Neural-network predictions (not calculations):

We ran ML-r²SCAN on Y2Sc4Al3N3(13-2) surface (C2/m, No. 12) and found that its workfunction is 3.23 eV. We ran ML-r²SCAN on the (100) surface of Sr4Ca18Cd2O3 (Fd-3m) and found that its workfunction is 2.74 eV.